About these data: all values are estimated by a machine-learned model of the named method and are neither calculated nor measured. Some random noise has been added.

For reference, the surrogate HSE06 defect-pair binding energy (all species neutral, positive for attraction) for the first-neighbour pair formed by the Au_i defect and one Nb atom in place of a host In atom in In2O3 is 0.2 eV.
Entry for interstitial Mo and one Cr atom in an interstitial position in adjacent positions in the cuprite Cu2O lattice: surrogate HSE06 binding energy (energy released when two neutral defects form a neutral pair) = 3.00 eV.
For a defect pair in bixbyite In2O3 with Nb at a site normally held by In next to the Sc_In substitutional defect, surrogate HSE06 gives the binding energy (energy released when two neutral defects form a neutral pair) as 0.42 eV.
The surrogate r2SCAN number for the relaxed work of separation (impurity left on the energetically preferred surface) of the interface between Cu(111) and Ta-ended TaN(0001) (tungsten carbide structure) containing an amount of O equivalent to 0.56 ML (remark: not checked against measurements) is about 0.90 J/m².
In the case of F at an interstitial site at the interface that Si(001) forms with Pt2Ge (Fe2P type) (remark: an idealized interface), the segregation energy (best interface site versus semiconductor bulk, negative values favour pile-up) from surrogate r2SCAN is -2.13 eV.
Turning to a single Li atom replacing Si next to a single Cr interstitial in SiGe, the surrogate HSE06 defect binding energy (pair and separate parts all uncharged, positive means bound) amounts to 2.21 eV.
Applied to a single Cl interstitial adjacent to a substitutional Mn atom in silicon, surrogate HSE06 gives the neutral-pair binding energy (positive when the pair is more stable than its separate neutral parts) as 0.6 eV.
The surrogate HSE06 binding energy (energy released when two neutral defects form a neutral pair) for a single F interstitial and the P-on-O substitution side by side in rutile TiO2 is about 3.42 eV.
Method: surrogate HSE06; property: neutral-state binding energy; structure: a complex of one B atom in place of a host Al atom and S on the N sublattice at nearest-neighbour separation in wurtzite AlN; value: 2.7 eV.
